ML-r2SCANh predicts that Mg1 O5 Ta2 in Cmcm, no. 63 has an electronic dielectric constant of 5.10.

ML-r2SCAN and HSE06 gives Mo1 O6 Y2 in C2/m, no. 12 an electronic dielectric constant of 4.28.

ML-r2SCAN gives Li1 S1 Se1 V1 in P6_3mc, no. 186 an electronic dielectric constant of 12.2.

ML-HSE06 gives Ag1 Cl1 Se4 in I4_1/a, no. 88 an electronic dielectric constant of 6.71.